All results below come from a machine-learned surrogate that estimates what the named method would give; none is a calculation or measurement. Some random noise has been added.

Note on Ru(0001) on TiO2(110) (rutile structure) with 5.2 atoms of Zr per square nanometre between them (remark: not checked against measurements): work of separation with ML-predicted r2SCAN is 2.5 J/m2.
This section concerns HfO2(-111) (baddeleyite structure) coated with Mg(0001), with F at an areal density of 5.7 nm^-2 at the boundary (remark: not checked against measurements), whose film-substrate work of separation (including relaxation, with the impurity remaining on the surface where it is more stable) in ML-predicted r2SCAN is about 0.8 J/m2.
Using ML-predicted r2SCAN, we find that the interfacial work of separation for the TiN(001)-on-ilmenite-type MgTiO3(10-14) interface carrying C at an areal density of 2.7 nm^-2 (remark: not checked against measurements) is 0.8 J/m2.
For Ag(111) bonded to C40-type VSi2(11-21) with H at 0.14 monolayer coverage in between (remark: this method has passed no lab check, and failed one on pairs that react), ML-predicted r2SCAN+rVV10 gives the work of separation after relaxation as about 1.9 J/m2.
For Au(111) in contact with SnO2(110) (rutile structure) across an interface containing 3.5e14 atoms/cm² of F (remark: not checked against measurements), we find the ML-predicted r2SCAN interfacial work of separation to be about 1.17 J/m2.
Applied to Pt(111) bonded to fluorite-type CaF2(111) with 1.0e15 atoms/cm² of H in between (remark: this method failed a lab check: a work of adhesion's change between two substrates), ML-predicted r2SCAN+rVV10 gives the interfacial work of separation as 0.40 J/m².
For the Ag(111)/Ta-ended TaN(10-12) (tungsten carbide structure) junction incorporating 11.7 atoms/nm² of O (remark: this method has passed no lab check, and failed one on pairs that react), the relaxed work of adhesion at the ML-predicted r2SCAN+rVV10 level of theory is 0.6 J/m2.
Checked the ML-predicted r2SCAN relaxed separation energy per unit area for Sn(100) on GaN(10-10) (wurtzite structure) with S at an areal density of 9.6 nm^-2 where the two meet (remark: not checked against measurements) and got about 0.67 J/m2.
For a system consisting of Ni(001) bonded to LiTaO3(11-20) (lithium niobate structure) with Al at an areal density of 12.3 nm^-2 in between (remark: not checked against measurements), the ML-predicted r2SCAN impurity-modified work of separation is about 1.5 J/m2.
In ML-predicted r2SCAN+rVV10, the interfacial work of separation associated with an overlayer of Cu(001) on Mo2C(111) (ζ-Fe2N structure) with H at a coverage of 0.25 ML at the buried interface (remark: this method has passed no lab check, and failed one on pairs that react) is about 2.8 J/m2.
Going by ML-predicted r2SCAN, the relaxed work of adhesion for an overlayer of Pt(001) on rutile-type RuO2(101) with 8.2 S atoms per square nanometre at the buried interface (remark: not checked against measurements) should be about 0.1 J/m².
